# Approximate values from a learned model

compound, space group, method, highest LO frequency of the IR-active modes [1/cm]
PoHf₃O₈, #11, ML-r2SCAN, 783